Estimates from a network trained on simulations (not simulated directly)

We ran ML-DFT-r2SCAN on Sc₆MnV₃Ni₂Ge₁₅ in P-62m and found that its incompressibility is 105 GPa.

We ran ML-r²SCANh on disodium ditungstate in C2 and found that its high-frequency dielectric constant is 3.6.